Surrogate-model predictions

| compound | method | remark | work of separation [J/m²] |
|---|---|---|---|
| cubic TmTl(111) on tetragonal Zr<sub>2</sub>Ni(110) | estimated r2SCAN+rVV10 | - | 3.2 |
| V-terminated cubic perovskite-structured SrVO<sub>3</sub>(001)–Ir(111) interface | estimated r2SCAN+rVV10 | this method has passed no lab check, and failed one on pairs that react | 1.76 |
| orthorhombic AuSn<sub>4</sub>(010) on orthorhombic Pd<sub>2</sub>B(010) | estimated r2SCAN+rVV10 | - | 1.85 |
| Fm-3m TiN(100) on I4/mcm Ni2B(101) | estimated r2SCAN+rVV10 | - | 2.36 |
| P63/mmc Sr(10-11) on P42/mnm GeO2(110) | estimated r2SCAN+rVV10 | this method failed a lab check: work of separation | 2.22 |
| Pnma Pt2Ge3(100) on Cmcm TaB(001) | estimated r2SCAN+rVV10 | - | 3.79 |
| hexagonal Sc<sub>5</sub>Si<sub>3</sub>(0001) on cubic AlAs(111)B | estimated r2SCAN+rVV10 | this method failed a lab check: work of separation | 2.36 |
| cubic In<sub>2</sub>O<sub>3</sub>(110) on monoclinic ScNbO<sub>4</sub>(110) | estimated r2SCAN+rVV10 | - | 2.4 |